Machine-learned estimates follow: all values approximate what the named method would give, and none is a calculation or measurement. Some random noise has been added.

As for Zn(0001) in contact with V-terminated A15-structured V3Si(111) across an interface containing 4.0e14 atoms/cm² of O (remark: not checked against measurements), the separation energy per unit area (after relaxation, impurity kept on the side that minimizes the energy) with ML-predicted r²SCAN comes out at 1.8 J/m².
With ML-predicted r2SCAN+rVV10, the relaxed work of separation (impurity left on the energetically preferred surface) for AgMg(110)/rutile-structured IrO2(100) with an amount of H equivalent to 2/3 ML between film and substrate (remark: this method has passed no lab check, and failed one on pairs that react) is about 2.9 J/m².
In ML-predicted r²SCAN, the relaxed film-substrate work of separation associated with the Ag(001)-on-rutile-structured MgF2(110) interface carrying 1.0e15 S atoms per square centimetre (remark: not checked against measurements) is about 0.2 J/m².
Note on TiN(001)/molybdenum disilicide-structured WSi2(001) with Cl at a dose of 2.4e14 cm^-2 between film and substrate (remark: not checked against measurements): relaxed separation work with ML-predicted r²SCAN is about 0.23 J/m².
Question: For an interface holding an amount of O equivalent to 0.58 ML between Sn(100) and antifluorite-structured Li2O(111) (remark: this method failed a lab check: a work of adhesion's change between two substrates), what is the relaxed separation energy per unit area in ML-predicted r2SCAN+rVV10? Answer: 0.8 J/m².
Density functional theory with ML-predicted r2SCAN+rVV10 puts the relaxed interfacial work of separation for Cd(0001) bonded to HfO2(001) (tetragonal zirconia type) with B at 1/2 monolayer coverage in between (remark: this method failed a lab check: a work of adhesion's change between two substrates) at 0.58 J/m².
Using ML-predicted r2SCAN+rVV10, we find that the interfacial work of separation for rock salt-structured NbN(110) coated with W(110), with an amount of Cl equivalent to 1/3 ML at the boundary (remark: this method has passed no lab check, and failed one on pairs that react) is 1.1 J/m².
Using ML-predicted r²SCAN, we find that the relaxed separation work for a layer of Sn(100) on a substrate of calcium hexaboride-structured YB6(111) with Cl impurities at 2.6e14 cm⁻² sandwiched between them (remark: not checked against measurements) is 0.1 J/m².
For reference, the ML-predicted r²SCAN relaxed separation work (lower of the values for leaving the impurity on the film or on the substrate) for Ag(111) deposited over an amount of C equivalent to 3/4 ML on B-type pentoxide-structured Nb2O5(111) (remark: not checked against measurements) is about 0.13 J/m².
